Compound	Symmetry	Case	Method	Remark	Result
GaN	P63mc	Cd-on-Ga substitution	ML-r2SCAN	further charges may be stable	transition level above valence band (0/-1) 0.55 eV
a-Si18.5B15.2Al2.5O63.7	-	-	ML-r2SCAN with HSE06's shift	a learned potential made the glass; this method failed a lab check	predicted Tauc gap 7.93 eV
ZnNiAc	Pnma	-	ML-r2SCAN	-	energy of formation -0.28 eV per atom
Li2TiCl2F4	P21	-	ML-r2SCAN	-	hole mass 3.9 m_e
PtCoO2/H-terminated diamond(001) stack	-	-	ML-r2SCAN with HSE06 band edges	this method failed a lab check	electron barrier 4.91 eV
NiInHf2S5	Cc	(22-1) surface plane	ML-r2SCAN	-	ionization potential 5.04 eV
Zr2MoO7	I212121	-	ML-r2SCAN+rVV10	-	energy of formation -3.04 eV per atom
Pt3B	P6322	(0001) surface plane	ML-r2SCAN	-	work function 5.56 eV